Estimates, from a fitted model

# ML-estimated enthalpy of formation [eV per atom]; ML-estimated volume per atom [Å³]; ML-estimated coefficient of thermal conductivity [W/(m K)]; ML-estimated bulk modulus [gigapascals]; ML-estimated Young modulus [GPa]
Cu3O7Ru2 = -0.97 10.42 5.1 191 139
BeCrO4 = -2.07 12.90 8.0 36.6 61
tetragonal Ga4Gd9 (I4/m) = -0.51 27.0 4.18 51 70
Mn2Ni = -0.13 12.71 25.3 105 170
Nb0.95Mo0.05H1.96 = -0.25 8.03 27.7 152 151
AlNV2 = -0.83 11.56 27.9 180 286
P4Te3 = 0.00 26.4 2.18 19.6 30.8
B6Bi6Li2O19 = -1.99 12.40 1.48 70 87
Br3Cu2 = -0.55 24.6 1.27 19.3 22.0
ZrTiCuSeO7 = -2.29 12.86 2.03 77 104
Fe3IO6 = -1.41 12.30 3.58 127 130
KBCl4 = -1.58 26.4 1.11 10.4 12.2
Nb2O13Sn2Zn4 = -2.18 11.91 2.23 142 161
CoO3Sn = -1.69 11.24 8.4 178 188
La6Ni6Pb3Ta2 = -0.43 22.3 5.3 73 73
FeRhTi2 = -0.57 13.98 23.6 181 186
ordered Ba0.2Sr0.8O = -3.01 17.84 2.80 88 130
Bi2CaF8 = -2.85 14.02 0.85 62 72
GdTi2GaCu5 = -0.29 15.35 12.5 107 127
O11Ti4Tm2 = -3.52 11.47 2.26 165 206
As3Pr4 = -1.44 26.7 3.69 75 92
BrN = 0.23 28.0 2.03 7.5 11.1
Ca2GaK8La3O12 = -2.55 18.44 1.29 59 70
Rb2Hg2SnBr8 = -1.12 34.9 0.276 13.2 16.4